According to ML-PBEsol, monoclinic Hf7K4Ge2Te16 in C2/m, monoclinic has a predicted band gap Eg of 0.00 eV.
According to ML-r²SCAN, monoclinic BaScGaGePt in P2/m, monoclinic has a predicted band gap Eg of 0.00 eV.
According to ML-r²SCAN, cubic AlLa7 in Fm-3m, cubic has a predicted band gap Eg of 0.00 eV.
At the ML-r²SCAN level, orthorhombic GaV6Mn2S4 in Amm2, orthorhombic shows a predicted band gap Eg of 0.00 eV.
At the ML-r2SCAN+U+rVV10 level, monoclinic AgMn2HCl6 in C2, monoclinic shows a predicted band gap Eg of 2.80 eV.
At the ML-r²SCAN level, B5SiSe4 in Pmma shows a predicted band gap Eg of 1.05 eV.
At the ML-r²SCAN level, triclinic Cd2Li9Rb3O8 in P1, triclinic shows a predicted band gap Eg of 2.83 eV.
At the ML-r²SCAN level, YScMo2 in P4mm shows a predicted band gap Eg of 0.00 eV.
According to ML-r²SCAN, tetragonal Si2Ni9Pd in P4/mmm, tetragonal has a predicted band gap Eg of 0.00 eV.
At the ML-r²SCAN level, Hf7Si in Pnma shows a predicted band gap Eg of 0.00 eV.
According to ML-r²SCAN, monoclinic Ga3PdCoCrSr in P21/m, monoclinic has a predicted band gap Eg of 0.00 eV.
At the ML-r²SCAN level, orthorhombic MoNi6Al8Y6 in Pmmn, orthorhombic shows a predicted band gap Eg of 0.00 eV.